Estimates, from a fitted model

ML-estimated bulk modulus [GPa]:
ErRhSe$_{3}$ 91
Mn2FeH6 79
Ba$_{2}$CeO$_{4}$ 86
Mg0.88Mn0.12Cr2O4 195
Ta$_{0.3}$BW$_{0.7}$ 342
Nb$_{2}$SbIr 194
CaFe$_{4}$O$_{7}$ 161
VNiTe2 53
Ba$_{2}$DyTaO$_{6}$ 155
Sb1.9Bi0.1Te3 36.7
CoAl2S4 67
molybdenum monocarbide 351
AgCuZn2F7 80
RuMnO$_{3}$ 183
Be$_{3}$Al$_{2}$Ge$_{6}$O$_{18}$ 154
Sr3Bi2P4O16 (C2/c) 74
Cs$_{2}$MnV$_{1.88}$P$_{0.12}$O$_{6}$Br$_{2}$ 25.0
Sr2Mn6Te6O19 59
As5O14Yb 63
Ga$_{2}$SiO$_{5}$ 147
B$_{2}$Pt$_{5}$ 261
KLuO$_{2}$ 91
Rb$_{0.332}$Cs$_{0.498}$Fe$_{1.72}$Se$_{2}$ (I4/mmm) 23.1
Ta2CdO6 (Pbcn) 165